amorphous SiO2/HfO2 with an oxide layer of 75% Sn and 25% Be; ML-r2SCAN (remark: a learned potential made the glass; this method failed a lab check; the HfO2 is largely crystalline); threshold shift: 0.00 V
tetragonal LaY₆Tl₅CdPt₂ (#99); ML-r2SCAN; formation energy: -0.7 eV per atom
RbSr3Zr2C5N (P4/nmm); ML-PBEsol; shear modulus: 30 GPa
TiN(001) on a Mg-ended KMgF₃(001) substrate; ML-r2SCAN+rVV10 (remark: this method failed a lab check); work of separation: 0.7 J/m²
amorphous Hf-Ti-Zr-O (cation ratio Hf:Ti:Zr = 51:46:3); ML-r2SCAN+rVV10 (remark: a learned potential made the glass); Young's modulus: 137 GPa
orthorhombic Sr₃Ag₂Sn₃ (#63); ML-r2SCAN; shear modulus: 24 GPa
RaSrF2 (R-3m); ML-r2SCAN (remark: without LO-TO splitting); highest zone-center phonon frequency: 256 cm⁻¹
trigonal RaPd₂As₂ (#154); ML-r2SCAN; predicted band gap: 0.0 eV
monoclinic IrSbSe (#14), Sb monovacancy, in the growth that favours it most; ML-r2SCAN with HSE06 band edges (remark: further charges may be stable); formation energy with Fermi level in mid gap: 3.5 eV
tetragonal NaSr₂Ir₂Ge₂O₈(PO₄) (#142); ML-HSE06; formation energy: -1.9 eV per atom
tetragonal Cu₂NiO₃ (#109); ML-r2SCAN+U and HSE06; static dielectric constant: 11
IrSi3As2 (P1); ML-r2SCAN; mean electron effective mass: 0.3 electron masses
monoclinic Lu₂WO₆(001)/cubic BaO(100) heterointerface; ML-r2SCAN+rVV10 with HSE06 band edges; valence offset (film less substrate): -1.3 eV
orthorhombic SrOsSn₂ (#63); ML-r2SCAN; shear modulus: 34 GPa
triclinic GaAl₃YN₅ (#1); ML-r2SCAN; bulk modulus: 180 GPa
tetragonal Ta₁₅Nb₅AlGa₃W₈ (#123); ML-r2SCAN; plasma frequency: 3.8 eV